Task: estimate the ML-DFT (r2SCAN) result for an isolated Se impurity in aluminum (Al) in Fm-3m.
Answer: enthalpy of solution from the pure element 1.04 eV

Task: estimate the ML-DFT (r2SCAN) result for SrCaW2O8 in I-4m2.
Answer: effective mass (holes) 4.4 m_0

Q: What does ML-r2SCAN+rVV10 give for amorphous Ag24Se51Ta25 (remark: a learned potential made the glass)?
A: The modulus of elasticity in tension is 45.7 GPa.

Q: What does ML-DFT (r2SCAN) give for Ba4Ga4C3N in I4mm?
A: The ρ(300 K) is 63 μΩ cm.